a TiAl$_3$(112)/TiO$_2$(101) (I4$_1$/amd) Schottky contact was studied in ML-r2SCAN+rVV10 with HSE06 band edges (remark: this method failed a lab check), where its E$_c$ − E$_F$ at the interface equals 0.17 eV.
PtGa2 (Fm-3m) was studied in ML-r2SCAN, where its room-temperature resistivity equals 11.0 μΩ-cm.
the lithium magnesium zirconium nitride LiMg$_3$Zr$_4$N$_8$ (P$\bar{4}$m2, No. 115) was studied in ML-HSE06, where its estimated energy gap equals 0.00 eV.
Within ML-r2SCAN+rVV10 with HSE06 band edges, ScN(100) grown on GeSe(100) is found to have a valence band offset ΔE$_v$ (positive if lower in GeSe) of -0.29 eV.